Estimated by a model fitted to DFT

According to ML-predicted HSE06, iodine hopping between interstitial positions in SiC (F-43m, no. 216) (3C, charge state +3) has a migration barrier of 3.11 eV.
At the ML-estimated r2SCAN level, zinc hopping between interstitial positions in C (Fd-3m, no. 227) (diamond-cubic, charge state +2) shows a migration barrier of 1.24 eV.
According to ML-HSE06, v_Cd-mediated Sc_Cd diffusion in CdTe (F-43m, no. 216) (zinc-blende, charge state -1) has a migration barrier of 1.19 eV.